Machine-learning estimates, not calculations

ML-HSE06 run on rhombohedral LaAlO3 [R-3c], substitutional In on the Al site directly beside the Al vacancy finished: neutral-state association energy = 0.18 eV
surrogate HSE06 run on monoclinic HfO2, N interstitial paired with In on the Hf sublattice at nearest-neighbour distance finished: binding energy (positive if they attract) (between neutral defects) = 2.53 eV
ML-HSE06 run on wurtzite AlN [P63mc], Cr at an interstitial site paired with the La-on-Al substitution at nearest-neighbour distance finished: binding energy (positive if they attract) (La_Al(0) + Cr_i(+2) → La_Al–Cr_i(+2)) = 0.49 eV
estimated HSE06 run on MgO, Ga interstitial with charge -1, rock-salt finished: migration barrier = 0.77 eV